## (100)-oriented cubic MgRhCuAg surface (space group F-43m)
ML-r2SCAN results
surface energy per unit area: 1.5 J m⁻²

## (101)-oriented triclinic Sr₈Hg₃BeSe₁₂ surface (space group P1)
ML-r2SCAN results
surface energy per unit area: 0.4 J m⁻²